Surrogate-model predictions

m-HfO2, interstitial vanadium complexed with interstitial lithium
functional: surrogate HSE06
binding energy (positive if they attract) (Li_i(0) + vanadium_i(-1) → Li_i–vanadium_i(-1)): 0.75 eV

3C-SiC (F-43m, cubic), magnesium diffusing interstitially, q = +2
functional: ML-predicted HSE06
migration barrier: 2.57 eV

m-ZrO2, Mg(Zr)-Ca(Zr) complex
functional: estimated HSE06
binding energy (positive if they attract) (between neutral defects): 0.97 eV